Predictions of a model fitted to DFT for real and hypothetical materials (not calculations):

Within ML-DFT-r2SCAN, Sr2ZrSnO6 in R3, No. 146 (at T = 300 K) is found to have a LTC along the c-axis of 3.17 W m-1 K-1.
CuBr2·4H2O in P2_1/c, No. 14 (at T = 300 K) was studied in ML-r²SCAN+U, where its LTC along the c-axis equals 1.41 W m-1 K-1.
Within ML-r²SCAN+U, BiCo2O5 in Pbam, No. 55 (at T = 300 K) is found to have a LTC along the c-axis of 8.1 W m-1 K-1.
TiHf3O8 in Immm, No. 71 (at T = 300 K) was studied in ML-DFT-r2SCAN, where its LTC along the c-axis equals 7.6 W m-1 K-1.
Within ML-DFT-r2SCAN, PrBi2O4Cl in P4/mmm, No. 123 (at T = 300 K) is found to have a LTC along the c-axis of 1.21 W m-1 K-1.
Zn2Fe(AsO4)2 in P-1, No. 2 (at T = 300 K) was studied in ML-r²SCAN+U, where its LTC along the c-axis equals 2.19 W m-1 K-1.
Sr3Mg2Cu2P4 in P-3m1, No. 164 (at T = 300 K) was studied in ML-DFT-r2SCAN, where its LTC along the c-axis equals 3.11 W m-1 K-1.
Ca7H12Br2 in P-6 (at 300 K) was studied in ML-DFT-r2SCAN, where its LTC along the c-axis equals 7.2 W m-1 K-1.
Ga2SiS in P-4m2, No. 115 (at T = 300 K) was studied in ML-r²SCAN+rVV10, where its LTC along the c-axis equals 14.7 W m-1 K-1.
Li3Mn5F22 in P-1, No. 2 (at T = 300 K) was studied in ML-r²SCAN+U, where its LTC along the c-axis equals 1.31 W m-1 K-1.
Within ML-r²SCAN+rVV10, CuIn5Se8 in C2, No. 5 (at T = 300 K) is found to have a LTC along the c-axis of 3.12 W m-1 K-1.
Sr4V2CoCu3O14 in C2, No. 5 (at T = 300 K) was studied in ML-r²SCAN+U, where its LTC along the c-axis equals 1.75 W m-1 K-1.
Within ML-DFT-r2SCAN, BeCN2 in I-42d (at 300 K) is found to have a LTC along the c-axis of 46 W m-1 K-1.
Within ML-DFT-r2SCAN, Rb2Bi3AuO6 in Cc, No. 9 (at T = 300 K) is found to have a LTC along the c-axis of 1.11 W m-1 K-1.
Within ML-DFT-r2SCAN, La2Si2O5S2 in I4/mmm, No. 139 (at T = 300 K) is found to have a LTC along the c-axis of 3.16 W m-1 K-1.
Within ML-r²SCAN+rVV10, Ba12TeSe3S6O2 in R-3m, No. 166 (at T = 300 K) is found to have a LTC along the c-axis of 1.63 W m-1 K-1.
Li2NiMo2O8 in P-1, No. 2 (at T = 300 K) was studied in ML-r²SCAN+U, where its LTC along the c-axis equals 4.2 W m-1 K-1.
La3InS6 in R-3, No. 148 (at T = 300 K) was studied in ML-r²SCAN+rVV10, where its LTC along the c-axis equals 2.81 W m-1 K-1.
Within ML-r²SCAN+U, AsO2 in Pm (at 300 K) is found to have a LTC along the c-axis of 2.60 W m-1 K-1.
Within ML-r²SCAN+rVV10, KCoMnTe2 in Cc, No. 9 (at T = 300 K) is found to have a LTC along the c-axis of 0.78 W m-1 K-1.
YBi3O6 in P2_1/c, No. 14 (at T = 300 K) was studied in ML-r²SCAN+U+rVV10, where its LTC along the c-axis equals 1.52 W m-1 K-1.
Gd3TmSc3AlO12 in P-1, No. 2 (at T = 300 K) was studied in ML-r²SCAN+U, where its LTC along the c-axis equals 3.33 W m-1 K-1.
Mg(VO)2(PO4)2 in C2/m, No. 12 (at T = 300 K) was studied in ML-r²SCAN+U, where its LTC along the c-axis equals 7.0 W m-1 K-1.
Ba2FeO4 in Cmmm, No. 65 (at T = 300 K) was studied in ML-r²SCAN+U, where its LTC along the c-axis equals 5.1 W m-1 K-1.